Output of a DFT surrogate for known or invented materials

At the ML-r²SCAN+rVV10 level, the cubic LaSn3(100)/orthorhombic GeS(001) interface shows an interface dipole potential step ΔV of -0.82 eV.
At the ML-r²SCAN+rVV10 level, Pm-3m NiAl(111) on Fm-3m CaTe(100) shows an interface dipole potential step ΔV of 1.08 eV.
According to ML-r²SCAN+rVV10, the cubic HoHg(110)/cubic SiC2N4(110) interface has an interface dipole potential step ΔV of -0.36 eV.
At the ML-r²SCAN+rVV10 level, the rhombohedral BaTiF6(11-20)/tetragonal Cu2ZnSnS4(001) interface, coincidence cell 2 shows an interface dipole potential step ΔV of -0.25 eV.
According to ML-r²SCAN+rVV10, the tetragonal CsAuCl3(100)/cubic MgAl2O4(100) interface has an interface dipole potential step ΔV of -1.28 eV.
According to ML-r²SCAN+rVV10, the cubic HoAuSn(100)/trigonal HfS2(0001) interface has an interface dipole potential step ΔV of -1.38 eV.
According to ML-r²SCAN+rVV10, F-43m CdTe(100) on P63/mmc MoTe2(0001) has an interface dipole potential step ΔV of 0.42 eV.
At the ML-r²SCAN+rVV10 level, the tetragonal TiAl3(001)/cubic Si(110) interface shows an interface dipole potential step ΔV of -0.64 eV.
According to ML-r²SCAN+rVV10, the trigonal SiO2(01-11)/monoclinic SrBi2O4(100) interface has an interface dipole potential step ΔV of 3.13 eV.
According to ML-r²SCAN+rVV10, the cubic LiI(100)/tetragonal LaCuOS(001) interface has an interface dipole potential step ΔV of -0.44 eV.
At the ML-r²SCAN+rVV10 level, the cubic NbIr3(110)/tetragonal CaWO4(112) interface shows an interface dipole potential step ΔV of 0.17 eV.
According to ML-r²SCAN+rVV10, the cubic NaBr(110)/tetragonal CdZnTe2(001) [zincblende (100)] interface has an interface dipole potential step ΔV of -0.87 eV.
According to ML-r²SCAN+rVV10, P63/mmc Mo2GaC(0001) on I-42m Cu2ZnGeS4(001) has an interface dipole potential step ΔV of 0.15 eV.
At the ML-r²SCAN+rVV10 level, the cubic Si(110)/orthorhombic NiFe2O4(100) [spinel (110)] interface shows an interface dipole potential step ΔV of -0.28 eV.
According to ML-r²SCAN+rVV10, the cubic SrF2(110)/tetragonal BaTiO3(100) interface has an interface dipole potential step ΔV of -1.59 eV.
According to ML-r²SCAN+rVV10, the orthorhombic MoGe2(101)/monoclinic Li3TaO4(001) interface has an interface dipole potential step ΔV of 1.06 eV.
According to ML-r²SCAN+rVV10, Im-3m Nb(110) on Pnma BaCaSn(100) has an interface dipole potential step ΔV of 2.97 eV.
According to ML-r²SCAN+rVV10, P43212 ZnP2(001) on Pm-3m BaSnO3(100) has an interface dipole potential step ΔV of 0.31 eV.
According to ML-r²SCAN+rVV10, the monoclinic ZrS3(001)/cubic TaRuSb(110) interface has an interface dipole potential step ΔV of 0.71 eV.
According to ML-r²SCAN+rVV10, the cubic AlP(110)/HgS(110) [F-43m] interface has an interface dipole potential step ΔV of 0.14 eV.
According to ML-r²SCAN+rVV10, the cubic YN(100)/tetragonal HfGeO4(001) interface has an interface dipole potential step ΔV of -1.65 eV.
At the ML-r²SCAN+rVV10 level, the cubic CoAl2O4(100)/cubic ZnTe(110) interface shows an interface dipole potential step ΔV of 0.80 eV.
At the ML-r²SCAN+rVV10 level, Fm-3m Au(111) on R3m BaTiO3(11-20) shows an interface dipole potential step ΔV of 0.97 eV.
At the ML-r²SCAN+rVV10 level, the rhombohedral RbLuO2(10-14)/cubic MgS(100) interface shows an interface dipole potential step ΔV of -2.37 eV.
At the ML-r²SCAN+rVV10 level, the W(100) [Im-3m]/cubic MgO(100) interface, coincidence cell 2 shows an interface dipole potential step ΔV of 2.60 eV.
According to ML-r²SCAN+rVV10, the orthorhombic Sr2Ge(001)/hexagonal MoSe2(0001) interface has an interface dipole potential step ΔV of -1.77 eV.
According to ML-r²SCAN+rVV10, the cubic DyH2(111)/monoclinic Bi2In4S9(100) interface has an interface dipole potential step ΔV of -1.68 eV.
According to ML-r²SCAN+rVV10, the cubic MgO(100)/cubic K2O(111) interface has an interface dipole potential step ΔV of 0.50 eV.
According to ML-r²SCAN+rVV10, the cubic NaI(100)/Y6MoO12(11-20) [R-3] interface has an interface dipole potential step ΔV of 1.60 eV.
At the ML-r²SCAN+rVV10 level, the cubic SrTl(111)/orthorhombic SrZnO2(001) interface shows an interface dipole potential step ΔV of 0.10 eV.
According to ML-r²SCAN+rVV10, the cubic SrO(100)/GeTe2(0001) [P63/mmc] interface has an interface dipole potential step ΔV of -0.96 eV.
According to ML-r²SCAN+rVV10, the cubic KHgF3(110)/cubic La2Zr2O7(110) interface has an interface dipole potential step ΔV of 0.53 eV.